# Machine-learning estimates for materials that may not exist

Calculations on a (110)-oriented surface of tetragonal Sc2MgCBi [P4/mmm] with an ML model of the study of adsorption in HSE06 (starting from r2SCAN+rVV10's structures) yield an energy of oxygen adsorption with the Heyd–Scuseria–Ernzerhof (HSE06) functional of -2.32 eV.

Calculations on the (20-1) surface of FeRu3Ir4 [C2/m] with ML-RPBE yield an E_ads of OH (RPBE) of 0.11 eV.

With ML-RPBE, we obtain for a (10-10)-oriented surface of rhombohedral Ba2Al3Ga3Fe6C [R3m] an energy of nitrogen adsorption with the revised Perdew–Burke–Ernzerhof (RPBE) functional of -0.87 eV.

With ML-RPBE, we obtain for a (100)-oriented surface of monoclinic Li5N3 [C2/m] an energy of oxygen adsorption with the revised Perdew–Burke–Ernzerhof (RPBE) functional of -0.56 eV.

With an ML model of the study of adsorption in HSE06+D4 (starting from r2SCAN's structures), we obtain for a (131)-oriented surface of orthorhombic Pd2P [Cmc2_1] an adsorption energy ΔE_C calculated with HSE06+D4 of 3.30 eV.

Calculations on a (010)-oriented surface of monoclinic Cu2BeGeTe3S [Cm] with ML-RPBE yield an energy of oxygen adsorption with the revised Perdew–Burke–Ernzerhof (RPBE) functional of 0.54 eV.

With ML-r2SCAN, we obtain for a (001)-oriented surface of tetragonal Sc2Mg2Pt [I4/mmm] a r²SCAN adsorption energy of C of 2.31 eV.

With ML-RPBE, we obtain for the (110) surface of LiMo2Si [Fm-3m] an energy of oxygen adsorption with the revised Perdew–Burke–Ernzerhof (RPBE) functional of -1.50 eV.

With an ML model of the study of adsorption in HSE06+D4 (starting from r2SCAN's structures), we obtain for the (001) surface of Y3Au4Ga7 [C2/m] an E_ads of CO (HSE06+D4) of -0.97 eV.

With ML-RPBE, we obtain for a (110)-oriented surface of cubic Y12MgFe6 [Im-3] an energy of oxygen adsorption with the revised Perdew–Burke–Ernzerhof (RPBE) functional of -3.13 eV.

With ML-RPBE, we obtain for the (112) surface of Sc3AlC4 [Immm] an energy of nitrogen adsorption with the revised Perdew–Burke–Ernzerhof (RPBE) functional of -1.44 eV.

Calculations on a (100)-oriented surface of orthorhombic La2SnTe5 [Pbam] with an ML model of the study of adsorption in HSE06+D4 (starting from r2SCAN+rVV10's structures) yield an E_ads of CO (HSE06+D4) of -0.45 eV.